Machine-learning estimates, not calculations

Compound  Symmetry  Case  Method  Remark  Result
rutile TiO2  -  Hf at a site normally held by Ti with substitutional Y on the Ti site as its nearest neighbour  ML-predicted HSE06  shallow levels aren't counted  thermodynamic 0/-1 level above the valence band 0.39 eV
monoclinic HfO2  P21/c  V_O-Na_i pair  ML-HSE06  shallow levels aren't counted  transition level above valence band (+1/0) 4.79 eV
theta-Al2O3  -  complex of substitutional Ta on the Al sublattice and a Cr atom at an interstitial site  estimated HSE06  shallow levels aren't counted  ε(+5/+4) − E_V 0.37 eV
CuAu-I ordered InGaAs2  P-4m2  Ni on In's site next to Zn on In's site, an ordered alloy  ML-predicted HSE06  shallow levels aren't counted  -1/-2 level, VBM-referenced 0.4 eV